# Values estimated by a neural network for possibly hypothetical materials

With ML-r²SCAN, we obtain for rhombohedral Sn$_{3}$Y$_{16}$Ge$_{9}$Se$_{12}$S$_{36}$ (R3c, no. 161) an effective mass of holes in the c direction of 4.3 m_0.
Calculations on monoclinic HfSO$_{5}$ (C2/c, no. 15) with ML-r²SCAN yield an effective mass of holes in the c direction of 2.52 m_0.